Estimates, from a fitted model

For each compound: ML-estimated band gap energy [electron volts]; ML-estimated bulk modulus [GPa]; ML-estimated melting point [K]; ML-estimated linear thermal expansion coefficient [10⁻⁶/K]; ML-estimated shear modulus [GPa]
LiMgP0.96V0.04O4: 5.48 94 1463 11 61
Cs3K2CoSn2F15: 4.13 30.7 954 25 15.2
GaSe0.1Te0.9: 1.57 33.1 1064 14 16.3
CaMg2P2: 2.15 58 1801 13 43.1
YCd3P3: 1.08 64 1312 11 35.3
Gd0.08Y0.92ZnAsO: 1.84 87 1826 13 40.6
K2MgGe2O6: 5.18 66 1381 13 35.5
SrHfO0.1S2.9: 2.38 81 1813 12 41.3
K2Fe2SiS4O18: 2.73 42.7 1008 13 29.9
TiCdFe2TeS4: 0.81 49.5 1267 12 22.9
Ga1.27Sb0.73Se0.15: 0.65 56 833 11 28.8
LiNb0.76Ta0.24O3: 3.88 123 1514 14 67
V0.04P0.96O: 2.73 23.4 821 19 17.4
Al4Hg2Sb2Te11: 1.12 24.6 863 14 12.8
Ge2.85Si0.15Bi3O10.5: 3.66 67 1249 6.6 36.9
BaHg3S4: 1.87 39.6 1103 14 17.5